Task: estimate the ML-r2SCAN meta-GGA result for a (1 0 1̄) slab of Sr₃LaZr₄AsO₁₁ [No. 4] (from the bulk band edges).
Answer: ionization energy 3.47 eV

Task: estimate the ML-r2SCAN+rVV10 result for a (0 1 1̄) slab of C₄H₄O₂N₂ [No. 2] (from the bulk band edges).
Answer: ionization energy 6.01 eV

Q: What does ML-HSE06 hybrid DFT give for a (0 1 0) slab of Cu₂B₂O₅ [No. 2] (from the bulk band edges)?
A: The ionization energy is 7.54 eV.

Task: estimate the ML-HSE06 hybrid DFT result for a (0 0 1) slab of C₂H₁₀CdCl₄N₂ [No. 14] (from the bulk band edges).
Answer: ionization energy 7.79 eV

Q: What does ML-HSE06 hybrid DFT give for a (0 0 1) slab of Ba₂TaBiO₃ [No. 10] (from the bulk band edges)?
A: The ionization energy is 2.05 eV.

Task: estimate the ML-HSE06 hybrid DFT result for a (1 1 0) slab of Tl₅PaS₅ [No. 12] (from the bulk band edges).
Answer: ionization energy 5.03 eV

Task: estimate the ML-HSE06 hybrid DFT result for a (0 1 0) slab of CaMnO₃ [No. 20] (from the bulk band edges).
Answer: ionization energy 6.35 eV

Task: estimate the ML-HSE06 hybrid DFT result for a (0 0 1) slab of Cu₄Ge₅Se₈O₆ [No. 8] (from the bulk band edges).
Answer: ionization energy 6.76 eV